At the ML-r²SCAN+rVV10 level, amorphous Ta<sub>0.43</sub>Bi<sub>0.32</sub>Hf<sub>0.25</sub>O<sub>2.055</sub> (remark: a learned potential made the glass) shows a density of 8.52 g/cm³.

According to ML-DFT-r2SCAN, a Nb<sub>3</sub>Se<sub>4</sub>/Ge (111) Schottky junction has an interface energy of 0.75 J/m².

At the ML-r²SCAN+U level, Cs<sub>2</sub>O<sub>4</sub>V in Pnma, no. 62 shows a mean electron effective mass of 13.6 electron masses.

According to ML-r²SCAN+rVV10, a neutral O vacancy in Tl2Te2O5 in P21/c (O-rich) has a formation energy of 2.63 eV.

At the ML-r²SCAN+rVV10 level, Rb2SbVSe4 in C2/c shows a formation energy of -0.99 eV per atom.

At the ML-r²SCAN+rVV10 level, ZnCdSeS in P3m1 shows a mean lattice thermal conductivity with one isotope of each element at 300 K by the Boltzmann equation in r2SCAN of 8.0 W/(m K).

At the ML-DFT-r2SCAN level, AlAu<sub>6</sub>BTi<sub>2</sub>Y<sub>2</sub> in P4/mmm, no. 123 shows a predicted band gap of 0.00 eV.

According to ML-r²SCAN+rVV10 with HSE06 band edges, cubic antiperovskite Ca<sub>3</sub>PN (110) on top of cubic KZnF<sub>3</sub> (100), fit 3 has a valence offset (film less substrate) of 4.66 eV.